Estimates, from a fitted model

Columns: ML-estimated incompressibility [GPa]; ML-estimated Debye temperature [kelvin]
Nd4Ti5Si4O22: 140, 544
Bi₂Be₂Sr: 49, 230
Ba0.92Ni4Sb9.6Sn2.4: 77, 251
Rb₄Lu: 3.8, 68.3
Al₃Li₃SrTe₇: 29, 195
Pd₂CeCa₂: 49, 190
Co₆.₇₄Fe₂.₂₆S₈ (Fm3̄m): 110, 405
Ca3Co2Si3O12: 160, 728
V₄Ho₃NdO₁₆: 130, 409
Mn₃Al₂Ge₃S₁₂: 48, 327
MoBeH₂O₅ (C2/c): 35, 386
Pt₆Ca: 190, 272
BaCsH₃: 15, 183
SrSiMoO₆: 90, 437
CH₂Rh: 80, 381
Nb₀.₇O₀.₃: 230, 437
SmNiN3: 160, 433
Hf₂Y₂S₇: 79, 304
AgVSi₂O₆: 130, 497
Zn₂Ge: 71, 321
MnZrIn₀.₈Al₀.₂Si: 120, 379
Tb2Nd3Fe3S12: 80, 303
Fe₀.₂₈Pt₀.₇₂: 240, 282
CPdS₃: 18, 200